# Output of a DFT surrogate for materials that may not exist (not first-principles results)

crystal, space group, system, theory, heat of solution with respect to the pure elemental solute [eV]
hafnium metal, No. 194, dilute-limit Ge incorporation, ML-r2SCAN, -0.63